Machine-learning estimates, not calculations

One Ba atom in place of a host Zr atom and F on the O sublattice side by side in monoclinic ZrO2 (P21/c) was studied in ML-predicted HSE06 (remark: shallow levels aren't counted), where its position of the +2/+1 level above the VBM equals 0.51 eV.
Within surrogate HSE06, the Cl_O-H_i pair in hexagonal La2O3 (remark: shallow levels aren't counted) is found to have a transition level above valence band (+4/+2) of 0.37 eV.
Within ML-HSE06, the Be_Ge-Ge_i pair in rutile GeO2 (remark: shallow levels aren't counted) is found to have a transition level above valence band (+2/0) of 3.28 eV.
Within estimated HSE06, one C atom in place of a host Ga atom next to Sb at a site normally held by Ga in wurtzite GaN (remark: shallow levels aren't counted) is found to have a +3/+2 ionization level above the VBM of 2.2 eV.
Ge at a Zr site next to Y on the Zr site in ZrSiO4 (I41/amd) was studied in surrogate HSE06 (remark: shallow levels aren't counted), where its ε(+1/0) referenced to the valence band edge equals 0.09 eV.
Substitutional Se on the Si sublattice paired with interstitial Fe in diamond cubic Si (Fd-3m) was studied in estimated HSE06 (remark: shallow levels aren't counted), where its ε(+1/0) above the valence band maximum equals 0.76 eV.
Sodium on the silicon site beside carbon at a nitrogen site in β-Si3N4 was studied in ML-predicted HSE06 (remark: shallow levels aren't counted), where its transition level above valence band (+2/+1) equals 0.62 eV.
The nearest-neighbour configuration of substitutional As on the O site and the Y-on-Hf substitution in monoclinic HfO2 (P21/c) was studied in ML-HSE06 (remark: shallow levels aren't counted), where its transition level above valence band (+4/+2) equals 1.94 eV.
The O vacancy with N at an interstitial site as its nearest neighbour in Hf0.5Zr0.5O2 in hafnia's polar orthorhombic form, with Hf and Zr in alternate (001) planes was studied in surrogate HSE06 (remark: shallow levels aren't counted), where its transition level above valence band (+4/+3) equals 1.3 eV.
Within surrogate HSE06, the N_O substitutional defect immediately neighbouring substitutional As on the O site in alpha-Al2O3 (remark: shallow levels aren't counted) is found to have a thermodynamic charge transition level (+4/+3) from the valence band of 1.3 eV.
P on In's site next to interstitial C in bixbyite In2O3 (Ia-3) was studied in ML-predicted HSE06 (remark: shallow levels aren't counted), where its thermodynamic +1/0 level above the valence band equals 2.37 eV.
Within ML-HSE06, Re occupying one W site directly beside the S monovacancy in 2H-WS2 (P63/mmc) (remark: shallow levels aren't counted) is found to have a 0/-1 level relative to the VBM of 1.04 eV.
Within ML-estimated DFT-HSE06, a pair made of a vanadium interstitial defect and scandium substituting for silicon in beta-SiC (remark: shallow levels aren't counted) is found to have a transition level above valence band (+1/0) of 1.74 eV.
The nearest-neighbour configuration of substitutional W on the Sn site and interstitial Be in rutile SnO2 (P42/mnm) was studied in ML-predicted HSE06 (remark: shallow levels aren't counted), where its transition level for +4/+3 relative to the VBM equals 1.53 eV.
The C_O substitutional defect directly beside one Sr atom in place of a host Zn atom in wurtzite ZnO was studied in surrogate HSE06 (remark: shallow levels aren't counted), where its +1/0 charge-state transition energy above the VBM equals 1.36 eV.
Within ML-predicted HSE06, Na at a site normally held by B as a nearest neighbour of a vacancy on the N sublattice in h-BN (P63/mmc) (remark: shallow levels aren't counted) is found to have a position of the 0/-1 level above the VBM of 1.83 eV.